Surrogate-model predictions

With ML-HSE06, we obtain for Mo on the Ga site beside a C_O substitution in monoclinic Ga2O3 a binding energy (positive if they attract) (C_O(+4) + Mo_Ga(+1) → C_O–Mo_Ga(+5)) of -1.45 eV.

With surrogate HSE06, we obtain for Zr atom at an interstitial site with charge 0 in zinc-blende ZnS a kinetic barrier to long-range diffusion of 1.15 eV.